At the ML-r2SCAN meta-GGA level, the Ti₂YN₂(101) surface (Immm, no. 71) shows a surface formation energy of 1.91 J/m². According to ML-r2SCAN+rVV10, C₁₂H₃₂N₂O₉ (C2, no. 5) has a me* of 4.2 m_0.